Q: What does ML-DFT (r2SCAN) give for Li1 N32 Ru64 Si31 (space group P-6m2)?
A: The predicted band gap is 0.00 eV.

Task: estimate the ML-DFT (r2SCAN) result for Co15 Ti2 Y2(21-31) surface (space group R-3m).
Answer: γ_surf 2.21 J/m^2

Q: What does ML-r²SCAN+rVV10 give for amorphous Pb53Ti35Nb12 oxide (remark: a learned potential made the glass)?
A: The density (d) is 6.65 g/cm3.

Task: estimate the ML-r²SCAN+D3 result for amorphous As70S30 (remark: a learned potential made the glass).
Answer: energy of formation per atom 0.04 eV per atom

Task: estimate the ML-DFT (r2SCAN) result for the GaAs (110)–TiN interface.
Answer: interface energy 1.87 J/m^2

Task: estimate the ML-r²SCAN+rVV10 result for two-layer ZnGa2S4 (bulk space group 186) (remark: this method failed a lab check).
Answer: interlayer separation energy 0.383 J/m^2

Task: estimate the ML-r²SCAN with HSE06's shift result for glassy Mg14Sb4Te51Se31 (remark: a learned potential made the glass; this method failed a lab check).
Answer: predicted band gap energy by the Tauc method 0.83 eV

Q: What does ML-r²SCAN with HSE06 band edges give for a zinc antisite on the sulfur site (ZnS) in Be1 S4 Zn3 (space group I-42m) (remark: further charges may be stable)?
A: The trap level E_t − E_v (0/-1) is 2.98 eV.

Q: What does ML-r²SCAN+rVV10 with HSE06 band edges give for the TiAl (101)–MgTiO3 (10−14) interface?
A: The Schottky barrier height for electrons is 0.79 eV.

Q: What does ML-DFT (r2SCAN) give for AgZr in contact with HfO2 (remark: a learned potential made the glass; this method failed a lab check)?
A: The effective work function is 3.58 eV.

Q: What does ML-r²SCAN+rVV10 with HSE06 band edges give for the TiN (001)–LaInO3 (100) interface?
A: The Schottky barrier height for electrons is 0.78 eV.

Q: What does ML-r²SCAN+rVV10 with HSE06 band edges give for Li on Mg's site in Bi2MgSe4 (space group R-3m) (in the growth that favours it most) (remark: further charges may be stable)?
A: The E_form (E_F at midgap) is -0.20 eV.

Q: What does ML-r²SCAN with HSE06 band edges give for interstitial Hf in ZnHf2O5 (space group Pca21) (remark: further charges may be stable)?
A: The trap level E_t − E_v (+1/0) is 4.55 eV.

Task: estimate the ML-r²SCAN+U result for Cu1 Ni2 O8 P2 (space group P21/c).
Answer: effective hole mass 7.6 m0

Q: What does ML-r²SCAN+rVV10 give for glassy 68.9ZrO2-20TeO2-6.1In2O3-5Al2O3 (mol%) (remark: a learned potential made the glass)?
A: The density (d) is 5.42 g/cm3.

Q: What does ML-DFT (r2SCAN) give for In4 O9 Sr3 (space group P-1)?
A: The modulus of rigidity (G) is 51 GPa.